Estimates for ideal, clean interfaces

We ran ML-r2SCAN+rVV10 on half-Heusler NdPdBi(110) with a ZrSi2-type HfGe<sub>2</sub>(010) overlayer (remark: this method failed a lab check: work of separation) and found that its interface separation energy is 1.96 J m⁻². We ran ML-r2SCAN+rVV10 on bcc Nb(110) with a cubic HoTl(110) overlayer and found that its interface separation energy is 2.97 J m⁻². When β-Ag<sub>2</sub>MoO<sub>4</sub>(110) with a B2 HoMg(110) overlayer is calculated with ML-r2SCAN+rVV10 (remark: this method failed a lab check: work of separation), the interface separation energy is 3.48 J m⁻². When rock-salt InTe(111) with a tetragonal TaO<sub>2</sub>(100) overlayer is calculated with ML-r2SCAN+rVV10, the interface separation energy is 0.44 J m⁻². We ran ML-r2SCAN+rVV10 on defect chalcopyrite ZnAl<sub>2</sub>Te<sub>4</sub>(100) with an orthorhombic Sr<sub>3</sub>As<sub>4</sub>(110) overlayer and found that its interface separation energy is 0.82 J m⁻². When cubic HfC(100) with a hexagonal Sr(10-10) overlayer is calculated with ML-r2SCAN+rVV10, the interface separation energy is 1.35 J m⁻². We ran ML-r2SCAN+rVV10 on Fm-3m Pt(100) on Fd-3m NdMg2(100) and found that its interface separation energy is 4.56 J m⁻². We ran ML-r2SCAN+rVV10 on Fm-3m Rb2S(110) on R-3 BiI3(01-12) and found that its interface separation energy is 0.69 J m⁻². When tetragonal K<sub>2</sub>UO<sub>4</sub>(001) with a cubic HfRu(100) overlayer is calculated with ML-r2SCAN+rVV10 (remark: this method failed a lab check: work of separation), the interface separation energy is 1.51 J m⁻². We ran ML-r2SCAN+rVV10 on Imma BaPbO3(110) on Pnma LaYO3(110) and found that its interface separation energy is 2.69 J m⁻². When tetragonal BaSe<sub>3</sub>(001) with a fcc Cu(110) overlayer is calculated with ML-r2SCAN+rVV10 (remark: this method failed a lab check: work of separation), the interface separation energy is 1.81 J m⁻². We ran ML-r2SCAN+rVV10 on Pt(001)/CeO<sub>2</sub>(111) (remark: this method failed a lab check: a work of adhesion's change between two substrates) and found that its work of interfacial separation per unit area is 1.54 J m⁻². We ran ML-r2SCAN+rVV10 on cubic ZrO<sub>2</sub>(110) with an orthorhombic AlGaN<sub>2</sub>(100) [wurtzite (11-20)] overlayer and found that its interface separation energy is 2.05 J m⁻². We ran ML-r2SCAN+rVV10 on cubic AgBr(110) with an orthorhombic P<sub>2</sub>O<sub>5</sub>(100) overlayer and found that its interface separation energy is 0.18 J m⁻². We ran ML-r2SCAN+rVV10 on tetragonal Tb<sub>2</sub>O<sub>2</sub>Te(103) with a L12 HfIr<sub>3</sub>(100) overlayer (remark: this method failed a lab check: work of separation) and found that its interface separation energy is 2.22 J m⁻². When P4/mmm TaRu(101) on P63/mmc Os(10-11) is calculated with ML-r2SCAN+rVV10, the interface separation energy is 6.39 J m⁻². We ran ML-r2SCAN+rVV10 on Al3Sc(111) on TiO2(001) (brookite structure) (remark: this method failed a lab check: a work of adhesion's change between two substrates) and found that its work of interfacial separation per unit area is 1.58 J m⁻². When Pm-3m CoAl(110) on Fd-3m Si(100) is calculated with ML-r2SCAN+rVV10 (remark: this method failed a lab check: work of separation), the interface separation energy is 3.22 J m⁻². We ran ML-r2SCAN+rVV10 on P42/mnm CoGa3(001) on Fm-3m Co2FeSi(100) and found that its interface separation energy is 3.68 J m⁻². We ran ML-r2SCAN+rVV10 on hexagonal Sc<sub>2</sub>O<sub>2</sub>S(0001) with a cubic SrMg(111) overlayer (remark: this method failed a lab check: work of separation) and found that its interface separation energy is 0.91 J m⁻². We ran ML-r2SCAN+rVV10 on antifluorite Li<sub>2</sub>O(111) with a rhombohedral NiS(11-20) overlayer (remark: this method failed a lab check: work of separation) and found that its interface separation energy is 0.5 J m⁻². When hexagonal BaAgP(10-12) with an orthorhombic Ag<sub>2</sub>SiO<sub>3</sub>(011) overlayer is calculated with ML-r2SCAN+rVV10, the interface separation energy is 2.15 J m⁻². We ran ML-r2SCAN+rVV10 on P42/mnm IrO2(100) on Cmcm ScGe(111) and found that its interface separation energy is 4.16 J m⁻². When hexagonal Re(0001) with a cubic Cu<sub>3</sub>Au(100) overlayer is calculated with ML-r2SCAN+rVV10, the interface separation energy is 4.09 J m⁻². When Pm-3m Sr3SnO(100) on Pm-3m VTc(111) is calculated with ML-r2SCAN+rVV10, the interface separation energy is 2.36 J m⁻². We ran ML-r2SCAN+rVV10 on triclinic CaGe<sub>2</sub>O<sub>5</sub>(010) with a hexagonal Sc<sub>5</sub>Ge<sub>3</sub>(0001) overlayer (remark: this method failed a lab check: work of separation) and found that its interface separation energy is 1.62 J m⁻². We ran ML-r2SCAN+rVV10 on Pnma IrSi(010) on P63mc ZnO(0001)A (remark: this method failed a lab check: work of separation) and found that its interface separation energy is 2.77 J m⁻². We ran ML-r2SCAN+rVV10 on rhombohedral KErTe<sub>2</sub>(0001) with a hexagonal TaB<sub>2</sub>(10-11) overlayer (remark: this method failed a lab check: work of separation) and found that its interface separation energy is 0.33 J m⁻². When monoclinic LaNbO<sub>4</sub>(110) with a hexagonal Nb<sub>2</sub>GaC(0001) overlayer is calculated with ML-r2SCAN+rVV10 (remark: this method failed a lab check: work of separation), the interface separation energy is 1.43 J m⁻². When P63/mmc Ti(0001) on P-3m1 Ag2BaS2(10-11) is calculated with ML-r2SCAN+rVV10 (remark: this method failed a lab check: work of separation), the interface separation energy is 2.15 J m⁻². When cubic Fe(110) with a rhombohedral Zr<sub>3</sub>O(11-23) overlayer is calculated with ML-r2SCAN+rVV10, the interface separation energy is 4.14 J m⁻². We ran ML-r2SCAN+rVV10 on orthorhombic NbB(111) with a fcc Pt(100) overlayer and found that its interface separation energy is 5.67 J m⁻².